Output of a DFT surrogate for known or invented materials (not first-principles results):

Calculations on monoclinic FeK8Sb7S16 (C2, No. 5) with ML-r2SCAN+rVV10 yield an enthalpy of formation of -0.8 eV/atom.

With ML-HSE06+SOC, we obtain for the GaAs0.5P0.5/AlAs0.5625Sb0.4375 heterojunction grown on In0.25Ga0.75As(001) (remark: this method failed a lab check) a CBM of AlAs0.5625Sb0.4375 relative to GaAs0.5P0.5 of 0.1 eV.

Calculations on a cubic TaC (100)/cubic PrHg (100) junction with ML-r2SCAN+rVV10 (remark: this method failed a lab check) yield a work of separation (WoS) of 2.3 J/m^2.

With ML-DFT (r2SCAN), we obtain for crystalline HfYC2 on amorphous ZrO2 with 2 O/nm² between them (remark: a learned potential made the glass; this method failed a lab check) an effective gate work function φ_m,eff of 3.5 eV.

With ML-DFT (r2SCAN), we obtain for hexagonal Ti5Zr2Y5 (P-62m, No. 189) a shear modulus μ of 31 GPa.

Calculations on C12H12Na2O14K2 (P-1) with ML-r2SCAN+rVV10 yield an electron effective mass of 7 mₑ.

With ML-hybrid DFT (HSE06), we obtain for hexagonal MnSi2CN2 (P63mc, No. 186) a predicted bandgap energy of 3.0 eV.

With ML-r2SCAN+U, we obtain for monoclinic CoGe2F6 (C2/c, No. 15) a shear modulus μ of 10 GPa.

With ML-DFT (r2SCAN), we obtain for monoclinic Ni7ZrY5Ca7N13 (Cm, No. 8) a predicted bandgap energy of 0.0 eV.

Calculations on a trigonal BaMg2P2 (10-11)/hexagonal K3P (0001) junction with ML-r2SCAN+rVV10 (remark: this method failed a lab check) yield a work of separation (WoS) of 0.6 J/m^2.

Calculations on Nb3Rh on InGaP2(110) with ML-DFT (r2SCAN) yield a specific interfacial energy of 0.2 J/m^2.

With ML-r2SCAN+rVV10 with HSE06 band edges, we obtain for 1L BiOCl contacted by Ti (0001) (remark: this method failed a lab check) a Schottky barrier to the conduction band of 0.7 eV.

With ML-DFT (r2SCAN), we obtain for orthorhombic Zn2Rh3MgSc3 (Amm2, No. 38) an incompressibility of 116 GPa.

Calculations on the cubic YZn (110)/hexagonal Zr2N2S (0001) interface with ML-r2SCAN+rVV10 with HSE06 band edges (remark: this method failed a lab check) yield a Schottky barrier to the conduction band of -0.2 eV.

Calculations on Cu vacancy (V_Cu) diffusion in tetragonal ZnCdCu4Ge2S8 (P-42m, No. 111) (ion charge: 1, path: the easiest) with ML-HSE06 on a learned potential's paths yield a migration barrier E_m of 1.0 eV.

With ML-r2SCAN+rVV10 with HSE06 band edges, we obtain for a cubic BaSe (100)/rhombohedral LiNbO3 (11-20) stack a VBM of BaSe relative to LiNbO3 of 2.9 eV.